{"formula": "amorphous Zn27.1Ge11.4Sn3.8O57.6", "xc": "ML-r²SCAN+rVV10", "remark": "a learned potential made the glass", "Young's modulus E [GPa]": 89}
{"formula": "MgZn2SrO4", "sg": "I-42m", "xc": "ML-r2SCAN", "remark": "without LO-TO splitting", "highest-frequency Γ mode without LO–TO splitting [cm^-1]": 600}
{"formula": "hexagonal Ba5Ir3O12", "sg": "P-62m, No. 189", "case": "(10-10) face", "xc": "ML-r2SCAN", "work function [eV]": 3.07}
{"formula": "ML zirconium diselenide supported on hafnium ditelluride", "xc": "ML-r²SCAN+rVV10", "rigid work of separation [J m⁻²]": 0.24}